Predictions of a model fitted to DFT for known or invented materials (not first-principles results):

[ML-r2SCAN] La2PN4 (Pnma): intraband plasma frequency = 1.55 eV
[ML-r2SCAN] Cs2KAs (F-43m), (311) surface, from the bulk band edges: IP = 1.75 eV